Estimated by a model fitted to DFT

I4/mmm In(101) on Pa-3 PtP2(100) by estimated r2SCAN+rVV10 (remark: this method failed a lab check: work of separation) => work of separation 1.57 J/m²
hexagonal ZrB₂(10-11)/cubic PtAl(100) by estimated r2SCAN+rVV10 => work of separation 3.03 J/m²
cubic Laves phase NdMg₂(110)/tetragonal AlInAs₂(100) [zincblende (110)] by estimated r2SCAN+rVV10 (remark: this method failed a lab check: work of separation) => work of separation 1.89 J/m²
orthorhombic ScSi(001)/monoclinic Sc₂Si₂O₇(110) by estimated r2SCAN+rVV10 (remark: this method failed a lab check: work of separation) => work of separation 1.01 J/m²
R-3m PtCoO2(0001) on Ibam Ti6Ge5(110) by estimated r2SCAN+rVV10 => work of separation 6.09 J/m²
Pm-3n V3Sb(100) on I41md TaAs(001) by estimated r2SCAN+rVV10 => work of separation 5.13 J/m²
P-3m1 PdTe2(0001) on Pa-3 PdAs2(111) by estimated r2SCAN+rVV10 => work of separation 1.3 J/m²
R-3c LaCuO3(01-12) on P4/mmm NbRu(110) by estimated r2SCAN+rVV10 => work of separation 6.27 J/m²
orthorhombic VB(010)/tetragonal Ti₅Si₄(001) by estimated r2SCAN+rVV10 => work of separation 4.88 J/m²
tetragonal Hf₃Si₂(100)/face-centered cubic Pt(111) by estimated r2SCAN+rVV10 => work of separation 5.59 J/m²
tetragonal VNi₃(101)/rhombohedral RbTmO₂(10-14) by estimated r2SCAN+rVV10 (remark: this method failed a lab check: work of separation) => work of separation 2.47 J/m²
cubic RuSi(110)/rhombohedral BaTiO₃(11-20) by estimated r2SCAN+rVV10 => work of separation 1.35 J/m²
cubic CoSi(100)/half-Heusler TaRuSb(100) by estimated r2SCAN+rVV10 (remark: this method failed a lab check: work of separation) => work of separation 3.01 J/m²
body-centered cubic K(110)/cubic FeRh(110) by estimated r2SCAN+rVV10 => work of separation 1.1 J/m²
hexagonal Hf(10-11)/CuAu-type NbIr(110) by estimated r2SCAN+rVV10 => work of separation 5.04 J/m²
tetragonal HfH₂(101)/orthorhombic PtGe(011) by estimated r2SCAN+rVV10 => work of separation 2.44 J/m²
B32 LiGa(111)/rhombohedral Fe₂O₃(0001) by estimated r2SCAN+rVV10 (remark: this method failed a lab check: work of separation) => work of separation 2.4 J/m²
R-3m Ca2AsI(10-11) on P2/c LuTaO4(010) by estimated r2SCAN+rVV10 => work of separation 0.49 J/m²
anti-ThCr2Si2-type Gd₂BiO₂(101)/tetragonal Nb₅Se₄(100) by estimated r2SCAN+rVV10 => work of separation 0.7 J/m²
hexagonal Zr₅Ge₃(0001)/hexagonal Pt₂Si₃(0001) by estimated r2SCAN+rVV10 => work of separation 3.19 J/m²
I4/mcm Ba3TiS5(001) on Pnma SrHfO3(101) by estimated r2SCAN+rVV10 => work of separation 1.1 J/m²
P-43n Ag3PO4(100) on Fm-3m CoO(100) by estimated r2SCAN+rVV10 => work of separation 1.18 J/m²
L12-ordered CuAu₃(110)/hexagonal CaIn₂P₂(10-10) by estimated r2SCAN+rVV10 (remark: this method failed a lab check: work of separation) => work of separation 1.34 J/m²
Pb(111) on SiO2(111) (α-cristobalite structure) by estimated r2SCAN+rVV10 (remark: this method failed a lab check: a work of adhesion's change between two substrates) => work of separation 0.4 J/m²
cubic SrTiO₃(110)/trigonal Rb₂PtC₂(10-10) by estimated r2SCAN+rVV10 => work of separation 0.47 J/m²
orthorhombic SiS₂(110)/cubic K₂SiF₆(110) by estimated r2SCAN+rVV10 => work of separation 0.22 J/m²
orthorhombic AgCuS(010)/orthorhombic K₂PtS₂(011) by estimated r2SCAN+rVV10 => work of separation 0.37 J/m²
Al3Sc(111) on YSi(111) (CrB structure) by estimated r2SCAN+rVV10 (remark: this method has passed no lab check, and failed one on pairs that react) => work of separation 1.99 J/m²
face-centered cubic Al(111)/tetragonal InGaSb₂(100) [zincblende (110)] by estimated r2SCAN+rVV10 (remark: this method failed a lab check: work of separation) => work of separation 0.84 J/m²
α-Co₂Si(101)/chalcopyrite AgGaTe₂(101) by estimated r2SCAN+rVV10 (remark: this method failed a lab check: work of separation) => work of separation 1.9 J/m²
I-43d Bi4Ge3O12(110) on Ia-3 Dy2O3(110) by estimated r2SCAN+rVV10 => work of separation 1.95 J/m²
D0a Cu₃Al(100)/monoclinic ZnSiO₃(110) by estimated r2SCAN+rVV10 (remark: this method failed a lab check: work of separation) => work of separation 1.32 J/m²